These calculated values have been blurred a little, so none is exact

Within approximate DFT-HSE06, O$_{\mathrm{i}}$–Ge$_{\mathrm{Si}}$ in c-Si is found to have a binding energy of the complex for neutral defects (energy cost of separating the pair) of 0.52 eV.
Within approximate DFT-HSE06, La$_{\mathrm{Zr}}$–La$_{\mathrm{Zr}}$ in monoclinic ZrO$_2$ [P2$_1$/c] (remark: the host may rearrange around La_Zr–La_Zr(0)) is found to have a binding energy of the complex for (La$_{\mathrm{Zr}}$–La$_{\mathrm{Zr}}$)$^{0}$ from La$_{\mathrm{Zr}}^{0}$ + La$_{\mathrm{Zr}}^{0}$ (energy cost of separating the pair) of 0.71 eV.
Within approximate DFT-HSE06, S$_{\mathrm{C}}$–P$_{\mathrm{C}}$ in 4H-SiC [P6$_3$mc] is found to have a binding energy of the complex for (P$_{\mathrm{C}}$–S$_{\mathrm{C}}$)$^{+1}$ from P$_{\mathrm{C}}^{+1}$ + S$_{\mathrm{C}}^{0}$ (energy cost of separating the pair) of -0.18 eV.
C on Al's site next to Mg on Al's site in α-Al2O3 [R-3c] was studied in approximate DFT-HSE06 (remark: C_Al–Mg_Al(-5) has rearranged away from the named sites; the host may rearrange around C_Al–Mg_Al(-5); some electrons of C_Al–Mg_Al(-5) may be the host's own; C_Al–Mg_Al(-5) may not be converged; the host may rearrange around C_Al(-3)), where its binding energy of the complex for (C$_{\mathrm{Al}}$–Mg$_{\mathrm{Al}}$)$^{-5}$ from C$_{\mathrm{Al}}^{-3}$ + Mg$_{\mathrm{Al}}^{-1}$ + e⁻ (energy cost of separating the pair) equals -0.11 eV.
Within approximate DFT-HSE06, Sr$_{\mathrm{Hf}}$–Ca$_{\mathrm{Hf}}$ in monoclinic HfO$_2$ [P2$_1$/c] (remark: the host may rearrange around Ca_Hf–Sr_Hf(-1); the host may rearrange around Ca_Hf(0)) is found to have a binding energy of the complex for (Ca$_{\mathrm{Hf}}$–Sr$_{\mathrm{Hf}}$)$^{-1}$ from Ca$_{\mathrm{Hf}}^{0}$ + Sr$_{\mathrm{Hf}}^{-1}$ (energy cost of separating the pair) of 1.55 eV.
Sn$_{\mathrm{C}}$–Be$_{\mathrm{C}}$ in cubic diamond (C) was studied in approximate DFT-HSE06, where its binding energy of the complex for neutral defects (energy cost of separating the pair) equals 5.89 eV.
Within approximate DFT-HSE06, La$_{\mathrm{Hf}}$–La$_{\mathrm{Hf}}$ in ordered Hf$_{0.5}$Zr$_{0.5}$O$_2$ [Pc] (atomically ordered alloy) (remark: the host may rearrange around La_Hf–La_Hf(+2); La_Hf–La_Hf can rearrange into a lower defect; the host may rearrange around La_Hf(+2)) is found to have a binding energy of the complex for Fermi level at the host's own trapped hole's level (energy cost of separating the pair) of 0.43 eV.
Within approximate DFT-HSE06, Si$_{\mathrm{Ga}}$–Fe$_{\mathrm{Ga}}$ in hexagonal GaN is found to have a binding energy of the complex for (Fe$_{\mathrm{Ga}}$–Si$_{\mathrm{Ga}}$)$^{+1}$ from Fe$_{\mathrm{Ga}}^{0}$ + Si$_{\mathrm{Ga}}^{+1}$ (energy cost of separating the pair) of 0.01 eV.